LiUO₂(BO₃) [P2₁/c], evaluated at temperature T = 300 K
functional: ML-r²SCAN
heat-capacity-weighted anharmonic linewidth-to-frequency ratio in percent: 2.92

C₆Au₅Sb [Cmmm]
functional: ML-r²SCAN
imaginary part of the dielectric constant due to interband transitions at 0.5 eV: 23.2